ML-r2SCAN+rVV10 and r2SCAN predicts that the magnesium indium telluride Mg2In2Te5 (P-3m1) has a hole effective mass including the polaron correction of 1.71 m_0.
ML-r2SCAN+U gives the zinc nickel platinum oxide ZnNiPt2O6 (Cmmm) a hole effective mass including the polaron correction of 1.68 m_0.
ML-r2SCAN gives Ga2NaSiP2 (C2/m) a hole effective mass including the polaron correction of 0.63 m_0.
ML-r2SCAN predicts that InAgGeS4 (I-4) has a hole effective mass including the polaron correction of 1.81 m_0.